Estimates for ideal, clean interfaces

Pt(111) [Fm-3m]/CrB4(100) [Pnnm]
functional: ML-r²SCAN+rVV10
W_sep: 4.6 J/m^2

Ga(010) on NaF(110) (rock salt structure)
functional: ML-r²SCAN+rVV10
remark: this method failed a lab check: a work of adhesion's change between two substrates
W_sep: 0.4 J/m^2

scheelite-type PbWO4(101) with a Rh(001) overlayer
functional: ML-r²SCAN+rVV10
remark: this method failed a lab check: a work of adhesion's change between two substrates
W_sep: 1.1 J/m^2

CaS(100) [Fm-3m]/LaAsTe(001) [Pnma]
functional: ML-r²SCAN+rVV10
W_sep: 0.8 J/m^2